# Output of a DFT surrogate for materials that may not exist (not first-principles results)

AlN(10-10) contacted by NiAs2 by ML-DFT-r2SCAN => interface energy 2.36 J/m2
AuCu on AlGaAs2(001) by ML-DFT-r2SCAN => interface energy 0.73 J/m2
PdZn on InAs(001) by ML-DFT-r2SCAN => interface energy 0.90 J/m2
GaN(0001) contacted by MoN by ML-DFT-r2SCAN => interface energy -1.71 J/m2
α-Ga2O3(11-20) contacted by IrSi by ML-DFT-r2SCAN => interface energy 0.10 J/m2
Pd2As on diamond(001) by ML-DFT-r2SCAN => interface energy 4.35 J/m2
TiGe2 on 4H-SiC(000-1) by ML-DFT-r2SCAN => interface energy 1.63 J/m2
N-terminated diamond(001) contacted by ErSi by ML-DFT-r2SCAN => interface energy 1.81 J/m2
InP(001) contacted by TiC by ML-DFT-r2SCAN => interface energy 0.61 J/m2
InAs(001) contacted by Hf5Ga3 by ML-DFT-r2SCAN => interface energy -0.21 J/m2
InAs(110) contacted by TaV2 by ML-DFT-r2SCAN => interface energy 0.22 J/m2
SiGe(001) contacted by V3Rh by ML-DFT-r2SCAN => interface energy 0.58 J/m2
β-Ga2O3(001) contacted by Ho by ML-DFT-r2SCAN => interface energy -6.63 J/m2
InGaAs2(110) contacted by Hf2Ga3 by ML-DFT-r2SCAN => interface energy 0.78 J/m2
ScIr on GaN(10-10) by ML-DFT-r2SCAN => interface energy 0.54 J/m2
TaC on AlGaSb2(001) by ML-DFT-r2SCAN => interface energy 1.51 J/m2
Sc3CoC4 on AlAs(001) by ML-DFT-r2SCAN => interface energy 0.07 J/m2
c-BN(110) contacted by WB2 by ML-DFT-r2SCAN => interface energy 4.21 J/m2
β-Ga2O3(001) contacted by Y3Si5 by ML-DFT-r2SCAN => interface energy -2.51 J/m2
NiSb on CdZnTe2(001) by ML-DFT-r2SCAN => interface energy 0.82 J/m2
Si(110) contacted by PtSn by ML-DFT-r2SCAN => interface energy 0.34 J/m2
3C-SiC(110) contacted by Ti3AlC2 by ML-DFT-r2SCAN => interface energy -0.01 J/m2
c-BN(001) contacted by PtSn2 by ML-DFT-r2SCAN => interface energy 4.84 J/m2
Nb3Ga2 on CdTe(110) by ML-DFT-r2SCAN => interface energy 1.18 J/m2